# Predictions of a model fitted to DFT for known or invented materials (not first-principles results)

Ba0.5Ca0.5Hf0.25Ti0.75O3/Ba0.5Pb0.5SnO3 on a (001) Sr0.5Ca0.5HfO3 substrate; an ML model of a dielectric-dependent hybrid + SOC (remark: this method failed a lab check); valence band offset of Ba0.5Ca0.5Hf0.25Ti0.75O3 with respect to Ba0.5Pb0.5SnO3 0.02 eV
CaHfMnO4 in Pmc21, no. 26; ML-r2SCAN+U+rVV10 and HSE06; static dielectric constant 22.1
Ac2Au in P63/mmc, no. 194, (0001)-oriented surface; ML-r2SCAN+rVV10; work function φ 2.85 eV
amorphous 44.8HfO2-40.2BaO-14.9Bi2O3 (mol%); ML-r2SCAN with HSE06's shift (remark: a learned potential made the glass; this method failed a lab check); predicted Tauc gap 3.74 eV
Ga2MnRh in P4/mmm, no. 123; ML-DFT (r2SCAN); G-modulus 64 GPa
AgBBa2F2O3 in C2, no. 5, Ag vacancy diffusion, ion charge: 1, path: the easiest; ML-HSE06 on a learned potential's paths; diffusion energy barrier 0.40 eV
Ho (10-10)/Si2CN4 (100) interface; ML-r2SCAN+rVV10 with HSE06 band edges (remark: this method failed a lab check; 4f levels left out); electron injection barrier 2.34 eV
CdTe/ZnCdTe (Zn fraction 0.3125) on a (110) CdTe substrate; ML-HSE06 + SOC (remark: this method failed a lab check); conduction band offset of Zn0.3125Cd0.6875Te with respect to CdTe 0.00 eV
crystalline TaZrN2 on amorphous HfO2; ML-DFT (r2SCAN) (remark: a learned potential made the glass); unrelaxed W_sep 1.23 J/m²
Ag2O5S2 in Cm, no. 8, (010)-oriented surface, from the bulk band edges; ML-hybrid DFT (HSE06); ionization energy 6.80 eV
Sr2SnS4 (100)/Te (10-10) interface; ML-r2SCAN+rVV10 with HSE06 band edges; valence band offset of Sr2SnS4 with respect to Te -1.46 eV
Pt2ScZn in I4/mmm, no. 139, (111)-oriented surface; ML-DFT (r2SCAN); γ_surf 1.79 J/m²